Surrogate-model predictions

* monoclinic hafnia [P21/c, no. 14], complex formed by a Hf vacancy and N in an interstitial position: estimated HSE06 hybrid DFT association energy for neutral pair from neutral constituents (energy cost of separating the pair) 4.99 eV
* Ge (germanium), complex formed by a substitutional P atom and K in an interstitial position: ML-HSE06 hybrid DFT association energy for neutral pair from neutral constituents (energy cost of separating the pair) 0.13 eV
* alpha-quartz silicon dioxide, complex formed by S at the O position and Sb at the Si position: ML-estimated HSE06 hybrid DFT association energy for (S_O-Sb_Si)[0] from S_O[0] + Sb_Si[0] (energy cost of separating the pair) 1.2 eV
* Si (silicon), complex formed by Co in an interstitial position and Cu in an interstitial position: surrogate HSE06 hybrid DFT association energy for (Co_i-Cu_i)[+] from Co_i[+] + Cu_i[0] (energy cost of separating the pair) 0.29 eV
* beta-gallium(III) oxide [C2/m, no. 12], complex formed by C at the O position and Mo at the Ga position: estimated HSE06 hybrid DFT association energy for (C_O-Mo_Ga)[2+] from C_O[0] + Mo_Ga[2+] (energy cost of separating the pair) 0.69 eV
* 2H-molybdenum disulphide [P63/mmc, no. 194], complex formed by Sr at the Mo position and Te at the S position: ML-estimated HSE06 hybrid DFT association energy for neutral pair from neutral constituents (energy cost of separating the pair) 0.53 eV
* 4H-silicon carbide, complex formed by As at the Si position and Ba at the C position: ML-HSE06 hybrid DFT association energy for (As_Si-Ba_C)[-] from As_Si[+] + Ba_C[2-] (energy cost of separating the pair) 1.66 eV
* rutile GeO2 [P42/mnm], C on O's site next to Ni on Ge's site: ML-predicted HSE06 hybrid DFT association energy for E_F = E_v + E_g/2 (energy cost of separating the pair) 3.39 eV